Estimated by a model fitted to DFT

tetragonal RbN$_3$(001) on a cubic BaF$_2$(110) substrate
functional: ML-estimated r2SCAN+rVV10
work of interfacial separation: 0.47 J/m^2

rhombohedral KTbS$_2$(0001) on a cubic K$_2$SnCl$_6$(100) substrate
functional: ML-estimated r2SCAN+rVV10
work of interfacial separation: 0.5 J/m^2

rhombohedral RbTmO$_2$(10$\bar{1}$4) on a cubic Bi$_2$Sn$_2$O$_7$(110) substrate
functional: ML-estimated r2SCAN+rVV10
work of interfacial separation: 0.99 J/m^2

tetragonal WSi$_2$(001) on a PbFCl-type BaHCl(001) substrate
functional: ML-estimated r2SCAN+rVV10
remark: this method failed a lab check: work of separation
work of interfacial separation: 0.46 J/m^2

rhombohedral PtTe(0001) on a trigonal Ti$_2$O(0001) substrate
functional: ML-estimated r2SCAN+rVV10
work of interfacial separation: 2.56 J/m^2

tetragonal Sn(100) on a β-PbF$_2$(110) substrate
functional: ML-estimated r2SCAN+rVV10
remark: this method failed a lab check: work of separation
work of interfacial separation: 0.33 J/m^2

tetragonal Fe$_2$B(101) on a fcc Au(100) substrate
functional: ML-estimated r2SCAN+rVV10
work of interfacial separation: 2.9 J/m^2

A15 Nb$_3$Au(110) on a rhombohedral Sb(0001) substrate
functional: ML-estimated r2SCAN+rVV10
work of interfacial separation: 2.72 J/m^2

hexagonal Nd(0001) on a CsCl-type NdCd(111) substrate
functional: ML-estimated r2SCAN+rVV10
work of interfacial separation: 1.88 J/m^2

cubic TbHg(111) on a cubic LaNi$_2$(111) substrate
functional: ML-estimated r2SCAN+rVV10
work of interfacial separation: 3.04 J/m^2

tetragonal Zr$_3$Ge(100) on a cubic ScPt$_3$(100) substrate
functional: ML-estimated r2SCAN+rVV10
work of interfacial separation: 4.77 J/m^2

tetragonal VNi$_3$(001) on a tetragonal NbP(001) substrate
functional: ML-estimated r2SCAN+rVV10
work of interfacial separation: 5.15 J/m^2

Cu(001) on Nb-terminated 211 MAX-type Nb$_2$AlC(0001)
functional: ML-estimated r2SCAN+rVV10
remark: this method has passed no lab check, and failed one on pairs that react
work of separation (WoS): 4.53 J/m^2

cubic V$_3$Ge(110) on a rhombohedral RbLaO$_2$(10$\bar{1}$4) substrate
functional: ML-estimated r2SCAN+rVV10
remark: this method failed a lab check: work of separation
work of interfacial separation: 1.68 J/m^2

monoclinic Nb$_2$Se$_3$(10$\bar{1}$) on a β-W(110) substrate
functional: ML-estimated r2SCAN+rVV10
work of interfacial separation: 2.2 J/m^2

hexagonal HfB$_2$(11$\bar{2}$0) on a trigonal BaMg$_2$P$_2$(10$\bar{1}$1) substrate
functional: ML-estimated r2SCAN+rVV10
remark: this method failed a lab check: work of separation
work of interfacial separation: 1.52 J/m^2